Surrogate-model predictions

- HfZrO4 [Pc], hafnium vacancy beside indium on the zirconium site, an ordered alloy: surrogate HSE06 binding energy with pair and constituents neutral 0.82 eV
- periclase (MgO), K_Mg-La_Mg pair: surrogate HSE06 binding energy (attraction positive) for K_Mg(+1) + La_Mg(+1) → K_Mg–La_Mg(+2) -0.22 eV
- α-quartz SiO2 [P3221], Nb on Si's site next to interstitial O: ML-HSE06 (remark: shallow levels aren't counted) ε(-1/-2) − E_V 7.45 eV
- monoclinic HfO2, Si on Hf's site next to interstitial Ni: ML-HSE06 association energy for Si_Hf(0) + Ni_i(+1) → Si_Hf–Ni_i(+1) 1.27 eV
- 2H-WSe2, Cl at a site normally held by Se in the first coordination shell of the Mn_i defect: ML-predicted HSE06 (remark: shallow levels aren't counted) ε(+1/0) referenced to the valence band edge 0.99 eV
- rutile SnO2, Ge on Sn's site next to interstitial Li: ML-estimated HSE06 binding energy with the Fermi level at the valence band's top -0.13 eV
- h-BN [P63/mmc], Cl_i interstitial beside an Al_B substitution: ML-predicted HSE06 pair binding energy for a Fermi level at the conduction band's bottom 0.5 eV
- fluorite-type NiSi2, Ga_Si with a neighbouring V_Si: estimated r2SCAN hopping barrier for long-range diffusion 1.92 eV
- ZrO2 [P42/nmc], Cl migration by the vacancy mechanism, tetragonal, on O's site, paired with a vacancy of O, charge +3: ML-r2SCAN migration enthalpy 1.26 eV
- ZrSiO4 [I41/amd], Sr substituting for Zr beside Re in place of one Si atom: ML-estimated HSE06 stabilization energy of the pair in Re_Si(-1) + Sr_Zr(-2) → Re_Si–Sr_Zr(-3) -0.3 eV
- zinc-blende CdTe [F-43m], nearest-neighbour configuration of K at an interstitial site and one Br atom in place of a host Te atom: surrogate HSE06 binding energy (positive if they attract) (Fermi level at the conduction band's bottom) -0.05 eV
- GaN, Ti in interstitial configuration in the +4 charge state, wurtzite: ML-estimated r2SCAN energy barrier for diffusion (excluding formation) 1.75 eV
- InGaZnO4 [P2/m], complex of magnesium on the gallium site and an extra, interstitial lithium atom, an ordered alloy: ML-predicted HSE06 energy lowering upon pairing, Mg_Ga(-1) + Li_i(+1) → Mg_Ga–Li_i(0) 0.49 eV
- wurtzite ZnO, interstitial nitrogen beside an iron atom at an interstitial site: surrogate HSE06 (remark: shallow levels aren't counted) ε(+2/+1) above the valence band maximum 1.08 eV
- cubic BAs [F-43m], missing boron atom beside lithium on the boron site: surrogate HSE06 (remark: shallow levels aren't counted) transition level below conduction band (-2/-3) 0.15 eV
- Ge [Fd-3m], vacancy-mediated copper diffusion, diamond-cubic, on Ge's site, paired with a vacancy of Ge, charge -1: surrogate HSE06 long-range migration barrier 1 eV
- bixbyite Sc2O3, S occupying one O site paired with substitutional Ag on the Sc site at nearest-neighbour distance: ML-HSE06 (remark: shallow levels aren't counted) location of ε(0/-2) above the valence band edge 2.63 eV
- rutile GeO2, cadmium on the germanium site beside substitutional cadmium on the germanium sublattice: surrogate HSE06 fixed-charge binding energy for Cd_Ge(-1) + Cd_Ge(-1) → Cd_Ge–Cd_Ge(-2) 0.34 eV
- rutile TiO2 [P42/mnm], C_i-N_i complex: estimated HSE06 complex binding energy for total charge +3 1.24 eV
- cubic GaAs, Na at a site normally held by Ga immediately neighbouring the S-on-As substitution: surrogate HSE06 binding energy in the neutral charge state 2.27 eV
- C, Nb_C + V_C complex with charge 0, diamond-cubic: ML-r2SCAN activation energy for migration 8.81 eV
- β-Si3N4, nearest-neighbour pair of Ga on the Si sublattice and one In atom in place of a host Si atom: ML-predicted HSE06 energy gain upon Ga_Si(0) + In_Si(-1) → Ga_Si–In_Si(-1) 0.17 eV
- monoclinic Ga2O3, La_Ga-Si_O pair: surrogate HSE06 binding energy, neutral complex from neutral partners 0.07 eV
- α-Al2O3, P(O) diffusing via V(O) in charge state +3: ML-estimated HSE06 hopping barrier for long-range diffusion 2.43 eV
- bixbyite In2O3, Ni_i defect next to W at a site normally held by In: surrogate HSE06 stabilization energy of the pair in W_In(+3) + Ni_i(+1) → W_In–Ni_i(+4) -1.38 eV
- Ir [Fm-3m], Be on Ir moving with a neighbouring V_Ir, fcc: ML-r2SCAN rate-limiting migration barrier 1.82 eV
- hafnon, HfSiO4, nearest-neighbor pair of Ti substituting for Hf and Mg on the Si site: estimated HSE06 binding energy (positive if they attract) (Fermi level at mid-gap) 0.56 eV
- zinc-blende SiGe, La_Si-P_Si complex, an ordered alloy: ML-predicted HSE06 pair binding energy for a Fermi level at the conduction band's bottom 0.47 eV
- fluorite CaF2, C_F substitutional defect next to the Cd_Ca substitutional defect: estimated HSE06 (remark: shallow levels aren't counted) transition level above valence band (0/-1) 5.21 eV
- hexagonal La2O3 [P-3m1], complex of substitutional N on the O sublattice and an extra, interstitial Mn atom: ML-predicted HSE06 (remark: shallow levels aren't counted) ε(+3/+2) above the valence band maximum 1.82 eV
- rhombohedral LaAlO3 [R-3c], Ag substituting for Al next to Se replacing an O atom: estimated HSE06 binding energy when E_F lies at the conduction band's bottom 0.46 eV
- zinc-blende InP [F-43m], complex of F on the P site and Sn replacing an In atom: ML-HSE06 (remark: shallow levels aren't counted) transition level for +1/0 relative to the VBM 1.25 eV